A fitted model's guesses for known or invented materials (not simulated directly).

| compound | symmetry | system | theory | remark | result |
|---|---|---|---|---|---|
| Co$_{2}$Cr$_{5}$Mn$_{3}$P$_{5}$O$_{30}$ | P422 | - | ML-r²SCAN+U | - | energy of formation -2.14 eV/atom |
| CuInS$_{2}$(101) [I$\bar{4}$2d] on top of GeSb$_{2}$Te$_{4}$(0001) [R$\bar{3}$m] | - | - | ML-r²SCAN+rVV10 with HSE06 band edges | - | valence offset (film less substrate) -0.73 eV |
| In0.6875Al0.3125P/In0.8125Al0.0625Ga0.125As0.375P0.625 on InP(001) | - | - | ML-HSE06 + spin-orbit coupling | this method failed a lab check | electron barrier from the first layer into the second -0.50 eV |
| AlScCO | P6$_{3}$mc | magnesium-on-aluminum substitution (MgAl), defect formation energy minimized over growth conditions | ML-r²SCAN with HSE06 band edges | further charges may be stable | formation energy with Fermi level in mid gap 1.21 eV |
| CaZn$_{2}$P$_{2}$(0001) [P$\bar{3}$m1] on top of MgTi$_{2}$O$_{5}$(001) [Cmcm] | - | - | ML-r²SCAN+rVV10 with HSE06 band edges | - | valence offset (film less substrate) 3.09 eV |
| non-crystalline Se$_{0.75}$Ge$_{0.17}$In$_{0.08}$ | - | - | ML-r²SCAN+rVV10 | a learned potential made the glass | Young's modulus 16.1 GPa |
| non-crystalline Ti$_{0.67}$Al$_{0.18}$Si$_{0.15}$O$_{1.91}$ | - | - | ML-r²SCAN | a learned potential made the glass | static dielectric constant 18.2 |
| Au$_{4}$SiSe$_{4}$ | Pban | fluorine-on-selenium substitution (FSe) | ML-r²SCAN+rVV10 with HSE06 band edges | further charges may be stable | transition level above valence band (0/-1) 1.10 eV |